According to ML-r²SCAN, Ba4ScGaCu2O9 (P-1, No. 2) has a hole effective mass m_h* of 2.92 m_e.

According to ML-HSE06 with spin-orbit coupling where it matters, averaged at 300 K, over all directions, Mg2OSe (R-3m, No. 166) has a ⟨m_h*⟩ (HSE06) of 0.85 m_e.

At the ML-r2SCAN+rVV10 level, CsRbSiS3 (C2/m, No. 12) shows a hole effective mass m_h* of 3.9 m_e.

According to ML-r²SCAN, C11H4F3NS (P-1, No. 2) has a hole effective mass m_h* of 5.8 m_e.